Surrogate-model predictions

Fe migration by the interstitial mechanism in InGaAs2 (P-4m2) (ordered zinc-blende, charge 0) was studied in estimated r2SCAN meta-GGA, where its migration barrier equals 0.34 eV.

Within ML-estimated HSE06 hybrid DFT, Zr_i diffusion in hexagonal La2O3 (P-3m1) (net charge +4) is found to have a migration barrier of 1.68 eV.

Within ML-predicted HSE06 hybrid DFT, the Sc-Mo pair (ScGa–MoGa) in beta-Ga2O3 (C2/m) (remark: shallow levels aren't counted) is found to have a transition level above valence band (+3/+2) of 1.34 eV.

As on O's site next to F on O's site in α-Al2O3 (R-3c) was studied in estimated HSE06 hybrid DFT (remark: shallow levels aren't counted), where its transition level above valence band (+4/+3) equals 1.13 eV.

The Si-Sb pair (SiC–SbC) in 4H-SiC was studied in ML-estimated HSE06 hybrid DFT (remark: shallow levels aren't counted), where its transition level above valence band (+3/+2) equals 0.12 eV.

W_i diffusion in α-quartz GeO2 (P3_121) (net charge +6) was studied in estimated r2SCAN meta-GGA, where its migration barrier equals 1.54 eV.

The Sc-S pair (ScZn–SZn) in zinc-blende ZnS was studied in estimated HSE06 hybrid DFT, where its binding energy (positive if they attract) (S_Zn(-2) + Sc_Zn(+1) → S_Zn–Sc_Zn(-1)) equals 1.24 eV.

The carbon interstitial complexed with sodium on the scandium site in cubic Sc2O3 (Ia-3, No. 206) was studied in ML-predicted HSE06 hybrid DFT (remark: shallow levels aren't counted), where its transition level above valence band (+2/0) equals 3.13 eV.

Within surrogate HSE06 hybrid DFT, Ca on Mo's site next to a vacancy of Mo in 2H-MoS2 (P63/mmc) (remark: shallow levels aren't counted) is found to have a transition level above valence band (-2/-3) of 1.36 eV.

The Nb-Ca pair (NbW–CaW) in 2H-WS2 was studied in ML-HSE06 hybrid DFT, where its binding energy (positive if they attract) (Ca_W(-2) + Nb_W(-1) → Ca_W–Nb_W(-3)) equals -1.12 eV.

Within ML-predicted HSE06 hybrid DFT, the vacancy-Pd pair (VSi–PdSi) in Si (remark: shallow levels aren't counted) is found to have a transition level above valence band (-1/-2) of 0.82 eV.

The Sc-Fe pair (ScTi–FeTi) in antiferrodistortive SrTiO3 was studied in ML-predicted HSE06 hybrid DFT (remark: shallow levels aren't counted), where its transition level above valence band (-2/-3) equals 3.21 eV.

The Be-B pair (BeHf–BHf) in monoclinic HfO2 (P2_1/c) was studied in ML-predicted HSE06 hybrid DFT, where its binding energy (positive if they attract) (B_Hf(-2) + Be_Hf(-2) → B_Hf–Be_Hf(-4)) equals -0.22 eV.

The Nb-La pair (NbY–LaY) in cubic Y2O3 (Ia-3) was studied in ML-estimated HSE06 hybrid DFT (remark: shallow levels aren't counted), where its transition level above valence band (0/-1) equals 5.47 eV.

Within ML-predicted r2SCAN meta-GGA, Ge_i diffusion in zinc-blende BN (F-43m) (doubly positive) is found to have a migration barrier of 2.72 eV.

As_i diffusion in wurtzite BeO (P6_3mc) (singly positive) was studied in ML-estimated r2SCAN meta-GGA, where its migration barrier equals 1.18 eV.